{"formula": "CuGaMnTi", "sg": "F-43m, no. 216", "xc": "ML-DFT (r2SCAN)", "enthalpy of formation [eV/atom]": -0.25}
{"formula": "GaYZr", "sg": "P4/nmm, no. 129", "xc": "ML-r²SCAN+rVV10", "enthalpy of formation [eV/atom]": -0.52}